Estimates, from a fitted model

For each compound: ML-estimated shear modulus [GPa]; ML-estimated highest phonon frequency [cm⁻¹]; ML-estimated θ_D [K]
Co0.18Ni2.82Al1.1C1.8 | 72 730 442
Sr0.92Ni4Sb10.36Ge1.64 | 42 237 262
Al0.001Ge0.999 | 50 301 361
ErCoAl | 44 320 304
Nb3.6Al0.4 | 46 286 285
Zn2NbKCs2F12 | 17 610 254
hexagonal Ti6O0.1Al0.9SiC4 (#194) | 140 689 774
Hf0.79Zr0.21C0.967 | 190 585 582
Ag1.99Te0.6S0.4 | 14 255 146
RuPd3 | 80 217 352
AuFe3 | 48 259 269
Ge2As2O | 21 618 247
La0.7Ce0.3P2 | 43 401 332
Zr0.9Hf0.1N0.935 | 160 526 542
Ag0.05Li1.95TiF6 | 30 676 463
cubic SnBa2 (#225) | 11 108 143
NdYO3 | 72 607 445
C4N | 48 1901 639
MoTi2S | 90 425 447
CsZr0.56W1.44O6 | 36 982 285
Y2SeO6 | 59 834 467
Ho6SnO11 | 73 672 412
Li3Sb3Ge2O13 | 57 896 478
HgLiBr3 | 7.8 299 133